Estimated by a model fitted to DFT

theta-Al2O3, complex of a gallium dopant on an aluminum site and a selenium dopant on an oxygen site (GaAl–SeO) by surrogate DFT-HSE06 → binding energy of the complex (energy cost of separating the pair) for Fermi level at the valence band maximum 0.16 eV